| Formula | Symmetry | System | Method | Remark | Result |
|---|---|---|---|---|---|
| ErPt3 on ZnS(110) | - | - | ML-r2SCAN meta-GGA | - | interfacial energy 0.5 J/m^2 |
| In$_6$Ag$_2$Ba | #123 | (113) slab | ML-r2SCAN meta-GGA | - | workfunction 3.7 eV |
| Nb$_2$Mg$_3$O$_8$ | #64 | As$_\text{Nb}$ | an ML model of the study of a defect (r2SCAN, against HSE06's band edges) | further charges may be stable | defect formation energy at mid-gap under the most favorable growth conditions 0.0 eV |
| Rb$_3$PO$_4$ | #62 | - | ML-r2SCAN meta-GGA | - | incompressibility 36 GPa |